{"compound": "Sr2MgAsP", "space_group": "Cmc21", "method": "ML-r2SCAN+rVV10", "predicted E_gap [eV]": 1.57}
{"compound": "Bi2S3", "space_group": "R-3m", "system": "Bi migration by the vacancy mechanism, charge: 3, path: the easiest", "method": "ML-r2SCAN+rVV10 on a learned potential's paths", "activation barrier for hopping [eV]": 1.22}
{"compound": "PbHfO3/SrZrO3 heterostructure on SrSn0.5Ti0.5O3(001)", "method": "an ML model of a dielectric-dependent hybrid + SOC", "remark": "this method failed a lab check", "hole barrier from PbHfO3 into SrZrO3 [eV]": 1.26}
{"compound": "Si(111) with a CaPb3 overlayer", "method": "ML-r2SCAN meta-GGA", "interface energy [J m⁻²]": 0.44}
{"compound": "Ga4Te3", "space_group": "Pnnm", "system": "(100) surface", "method": "ML-r2SCAN+rVV10", "IP [eV]": 4.76}
{"compound": "amorphous Ge19Sb19Se62", "method": "ML-r2SCAN+rVV10", "remark": "a learned potential made the glass", "mass density ρm [g/cm^3]": 4.65}
{"compound": "BaCaB12", "space_group": "Fm-3m", "method": "ML-r2SCAN meta-GGA", "Drude plasma frequency [eV]": 2.28}
{"compound": "crystalline Ag3Mo/a-Al2O3 gate stack", "method": "ML-r2SCAN meta-GGA", "remark": "a learned potential made the glass", "unrelaxed work of separation [J m⁻²]": 1.03}
{"compound": "CuPd(110)/SrO(110) (rock salt type)", "method": "ML-r2SCAN+rVV10", "remark": "this method failed a lab check", "ideal work of separation [J m⁻²]": 1.53}
{"compound": "LiSrBMo3O12", "space_group": "Pna2_1", "method": "ML-HSE06 hybrid DFT", "predicted E_gap [eV]": 5.04}
{"compound": "SrMn(PO4)2", "space_group": "P-3", "system": "Sr_P–P_Sr double antisite, charge: 0", "method": "ML-r2SCAN+U", "energy required to interchange two atoms on nearby lattice sites [eV]": 7.63}
{"compound": "Sn2As5", "space_group": "C2/m", "system": "(221) surface, from the bulk band edges", "method": "ML-HSE06 hybrid DFT", "IP [eV]": 4.90}
{"compound": "InP0.25As0.75/AlSb0.6875P0.3125 heterostructure on InP(001)", "method": "ML-HSE06 + SOC", "remark": "this method failed a lab check", "electron barrier from InAs0.75P0.25 into AlP0.3125Sb0.6875 [eV]": 0.87}
{"compound": "Zn(0001)/LaGaO3(120) (orthorhombic perovskite type)", "method": "ML-r2SCAN+rVV10 with HSE06 band edges", "barrier height ΦBn [eV]": 2.02}
{"compound": "tin dioxide", "space_group": "P3_221", "system": "point defect N_{O}", "method": "ML-r2SCAN with HSE06 band edges", "remark": "further charges may be stable", "(0/+) thermodynamic transition level above the valence band edge [eV]": 1.30}
{"compound": "Sr3Sc2O6", "space_group": "Cmcm", "system": "(111) surface", "method": "ML-r2SCAN meta-GGA", "IP [eV]": 4.40}